# A fitted model's guesses for real and hypothetical materials

ML-rev-vdW-DF2 run on V2N (vanadium nitride) [P63/mmc] finished: D_calc = 6.30 g/cc
ML-r2SCAN+U run on MgNi4O5 (magnesium nickel oxide) [Immm] finished: D_calc = 6.11 g/cc
ML-DFT (r2SCAN) run on Ti6CN2 [P42/mnm] finished: D_calc = 4.84 g/cc
ML-r2SCAN+rVV10 run on Cs2Cu2MgI3Cl3 [P21/m] finished: D_calc = 4.32 g/cc
ML-DFT (r2SCAN) run on Sr3Ta4 intermetallic [I4/mmm] finished: D_calc = 7.61 g/cc
ML-DFT (r2SCAN) run on Na2In8SnAsPd2 [Pmn21] finished: D_calc = 6.74 g/cc
ML-DFT (r2SCAN) run on Mg2Fe2Al intermetallic [P4/mbm] finished: D_calc = 3.77 g/cc
ML-r2SCAN+rVV10 run on Si19H13BF2P2O2 [Cc] finished: D_calc = 1.72 g/cc
ML-r2SCAN+rVV10 run on Tb2SbN [P4/nmm] finished: D_calc = 8.35 g/cc
ML-DFT (r2SCAN) run on Nd5Ge3Ga [P63/mcm] finished: D_calc = 6.96 g/cc
ML-DFT (r2SCAN) run on CsSc2Hf2N5 (cesium scandium hafnium nitride) [P63/mmc] finished: D_calc = 7.71 g/cc
ML-DFT (r2SCAN) run on Be3AuN (beryllium gold nitride) [P-62m] finished: D_calc = 8.23 g/cc